Estimated by a model fitted to DFT

surrogate r²SCAN+rVV10 gives a P4/nmm Ta2Se(001)/I4/mmm WSi2(001) junction a separation work of 1 J m-2.

surrogate r²SCAN+rVV10 predicts that a P6/mmm CoSn(20-21)/Fm-3m Ni(111) junction has a separation work of 3.2 J m-2.

surrogate r²SCAN+rVV10 predicts that an I4/mmm Ba3In2O6(001)/F-43m ZnSe(110) junction has a separation work of 0.5 J m-2.

surrogate r²SCAN+rVV10 predicts that a Pmc21 AlGaN2(010) [wurtzite (10-10)]/Pnma BaCO3(001) junction has a separation work of 1 J m-2.

surrogate r²SCAN+rVV10 predicts that an Imm2 Cu2GeTe3(121)/I4122 CdAs2(110) junction (remark: this method failed a lab check: work of separation) has a separation work of 0.8 J m-2.

surrogate r²SCAN+rVV10 predicts that P63/mmc Ho(0001) on Cmcm ScSi(010) has a separation work of 2.3 J m-2.

surrogate r²SCAN+rVV10 gives a Pm-3m MgPd(110)/I41/amd Mo2N(001) junction a separation work of 2.6 J m-2.

surrogate r²SCAN+rVV10 gives an I4/mcm Ta2B(001)/Fm-3m CrN(100) junction (remark: this method failed a lab check: work of separation) a separation work of 3.2 J m-2.

surrogate r²SCAN+rVV10 gives a Fd-3m MgIn2S4(100)/Fm-3m MnS(100) junction a separation work of 0.6 J m-2.

surrogate r²SCAN+rVV10 gives P63/mmc Ru(0001) on I222 Ag2BaSnS4(100) (remark: this method failed a lab check: work of separation) a separation work of 2.3 J m-2.

surrogate r²SCAN+rVV10 gives a Pm-3m ZrIr3(111)/Fm-3m Xe(111) junction (remark: this method failed a lab check: work of separation) a separation work of 0.3 J m-2.

surrogate r²SCAN+rVV10 gives Fe(110) on NiSi(011) (MnP structure) (remark: this method has passed no lab check, and failed one on pairs that react) an ideal work of separation (W_sep) of 3.9 J m-2.

surrogate r²SCAN+rVV10 predicts that Ir(001) on Ga2O3(0001) (corundum structure) (remark: this method failed a lab check: a work of adhesion's change between two substrates) has an ideal work of separation (W_sep) of 1.4 J m-2.

surrogate r²SCAN+rVV10 gives an I41/amd YSi2(103)/C2/m In2Ge2O7(110) junction (remark: this method failed a lab check: work of separation) a separation work of 1.4 J m-2.

surrogate r²SCAN+rVV10 predicts that W(110) on YOF(0001) (remark: this method failed a lab check: a work of adhesion's change between two substrates) has an ideal work of separation (W_sep) of 0.6 J m-2.

surrogate r²SCAN+rVV10 predicts that a Pm-3m NbRh3(111)/I4/mmm TiAl3(101) junction has a separation work of 4.5 J m-2.

surrogate r²SCAN+rVV10 predicts that a Pnma ZrPtGe(001)/Pnma BaCu2S2(101) junction (remark: this method failed a lab check: work of separation) has a separation work of 2.1 J m-2.

surrogate r²SCAN+rVV10 predicts that a Fm-3m CaO(100)/Pmc21 AlGaN2(100) [wurtzite (11-20)] junction has a separation work of 1.1 J m-2.

surrogate r²SCAN+rVV10 predicts that a Fd-3m Y2Ti2O7(110)/Pnma Sr3SiO(100) junction has a separation work of 1.2 J m-2.

surrogate r²SCAN+rVV10 predicts that a Cmcm ScGe2(010)/Fm-3m ScS(100) junction has a separation work of 2.2 J m-2.

surrogate r²SCAN+rVV10 predicts that a Fm-3m Cu(111)/P-6m2 ZrTe(10-11) junction has a separation work of 2.5 J m-2.

surrogate r²SCAN+rVV10 gives an I41/amd Sn(100)/I4/m Ti4O5(101) junction a separation work of 2.3 J m-2.

surrogate r²SCAN+rVV10 gives a P63/mcm Sc5Si3(0001)/Pm-3m FeCo(110) junction a separation work of 3.5 J m-2.

surrogate r²SCAN+rVV10 gives an I4/mmm TiH2(101)/I4/mcm Zr2Ni(101) junction a separation work of 2.4 J m-2.